# Learned estimates of DFT results for real and hypothetical materials

compound	functional	remark	estimated Tauc gap [eV]
amorphous Nb53Ti34Ta13 oxide	ML-r2SCAN with HSE06's shift	a learned potential made the glass; this method failed a lab check	4.13
amorphous silicon lanthanum zirconium magnesium oxynitride (La/(Si+La+Zr+Mg) = 0.21, Zr/(Si+La+Zr+Mg) = 0.21, Mg/(Si+La+Zr+Mg) = 0.14, N/(N+O) = 0.44)	ML-r2SCAN with HSE06's shift	a learned potential made the glass; this method failed a lab check	3.79
amorphous silicon lanthanum oxynitride (La/(Si+La) = 0.4, N/(N+O) = 0.54)	ML-r2SCAN with HSE06's shift	a learned potential made the glass; this method failed a lab check	4.04
a-Hf0.52Nb0.48O2.24	ML-r2SCAN with HSE06's shift	a learned potential made the glass; this method failed a lab check	4.30